N<sub>6</sub>NiW<sub>3</sub> (P6<sub>3</sub>/mcm), neutral V<sub>N</sub> center, N-rich by ML-r²SCAN -> defect formation energy 0.68 eV
Cr<sub>8</sub>O<sub>48</sub>PaPb<sub>8</sub>V<sub>7</sub> (Cmm2) by ML-r2SCAN+U -> estimated band gap 0.70 eV
Pmmn CuTe(001) on Pm-3m SrTiO3(100) by ML-r2SCAN+rVV10 with HSE06 band edges (remark: this method failed a lab check) -> n-type SBH 1.55 eV
trigonal CaMg<sub>2</sub>Bi<sub>2</sub> (0001)/tetragonal CuGaS<sub>2</sub> (110) heterojunction by ML-r2SCAN+rVV10 with HSE06 band edges -> valence band offset ΔE<sub>v</sub> (positive if lower in CuGaS<sub>2</sub>) 1.33 eV
RhPb/amorphous SiO<sub>2</sub> interface by ML-r²SCAN (remark: a learned potential made the glass; this method failed a lab check) -> Φ<sub>m</sub>,eff 3.97 eV
Pd (110)–Bi<sub>2</sub>Te<sub>3</sub> monolayer interface by ML-r2SCAN+rVV10 -> rigid work of separation 2.61 J m⁻²
(10-10)-oriented AgO<sub>6</sub>SeTe surface (P-31c) by ML-RPBE -> energy of hydrogen adsorption with the revised Perdew–Burke–Ernzerhof (RPBE) functional -0.95 eV
(021)-oriented Mo<sub>4</sub>O<sub>8</sub>Ra<sub>2</sub>Y surface (Cmmm) by ML-r²SCAN -> WF 2.56 eV
C<sub>24</sub>H<sub>18</sub>N<sub>6</sub>O<sub>2</sub> (P-1) by ML-HSE -> estimated band gap 3.20 eV
In<sub>0.1875</sub>Ga<sub>0.8125</sub>As<sub>0.9375</sub>P<sub>0.0625</sub>/ZnSe heterojunction (substrate: Si(110)) by ML-HSE06 + spin-orbit coupling (remark: this method failed a lab check) -> conduction band offset ΔE<sub>c</sub> (positive if lower in In<sub>0.1875</sub>Ga<sub>0.8125</sub>As<sub>0.9375</sub>P<sub>0.0625</sub>) 0.18 eV
a-Sr<sub>39.8</sub>Y<sub>6.7</sub>La<sub>1.4</sub>O<sub>52</sub> by ML-r2SCAN+rVV10 (remark: a learned potential made the glass) -> Young's modulus (Y) 56 GPa
Ba<sub>2</sub>CoF<sub>14</sub>Fe<sub>2</sub>Sr (C2/c) by ML-r2SCAN+U -> ΔH<sub>f</sub> -3.35 eV atom⁻¹
a-Sn<sub>13.2</sub>W<sub>12</sub>Si<sub>4.1</sub>O<sub>70.7</sub> by ML-r2SCAN+rVV10 (remark: a learned potential made the glass) -> energy of formation from the elements -2.08 eV atom⁻¹
MoN<sub>6</sub>Ti (I4<sub>1</sub>/amd), V<sub>N</sub> migration, path: the easiest by ML-r2SCAN on a learned potential's paths -> migration barrier 0.98 eV
a-GaAsTeSe (atomic ratio Ga:As:Te:Se = 9:31:43:17) by ML-r2SCAN+D3 (remark: a learned potential made the glass) -> form. energy -0.03 eV atom⁻¹
(10-11)-oriented Na<sub>6</sub>RuSi<sub>2</sub> surface (R-3m) by ML-r²SCAN -> surface formation energy 0.26 J m⁻²
LaMgPtSi<sub>3</sub> (Fmmm) by ML-r²SCAN -> shear modulus of elasticity 60 GPa
B<sub>14</sub>CaZn (Imma), Ga<sub>B</sub> center, in the growth that favours it most by ML-r2SCAN with HSE06 band edges (remark: further charges may be stable) -> formation energy with the Fermi level at midgap 3.96 eV
Ti3Co4In (R-3m), (10-110) surface by ML-r²SCAN -> surface formation energy 2.38 J m⁻²
MgPdYb (Pnma) by ML-r²SCAN -> bulk elastic modulus 63 GPa
(201)-oriented BiGeISe<sub>2</sub> surface (C2/m) by ML-r2SCAN+D4 -> E<sub>vac</sub> − E<sub>VBM</sub> 5.43 eV
(001)-oriented ordered Bi<sub>2</sub>Te<sub>0.5</sub>Se<sub>2.5</sub> surface (P2<sub>1</sub>/m) by ML-r²SCAN -> r²SCAN ΔE<sub>ads</sub>(H) 0.75 eV
MgCuP (Pnma), interstitial H by ML-DD-RSH-CAM (remark: further charges may be stable) -> donor level (+/0) above E<sub>v</sub> 0.36 eV
CoPd<sub>5</sub>Ti<sub>2</sub> (Cmcm) by ML-r²SCAN -> shear modulus of elasticity 72 GPa